Within ML-r2SCAN, the AlLa–a-Al2O3 interface (remark: a learned potential made the glass; this method failed a lab check) is found to have an effective work function of 3.37 eV.

Within ML-r2SCAN+rVV10, Ag5PdTe6 (C2/m) is found to have a modulus of rigidity of 18.5 GPa.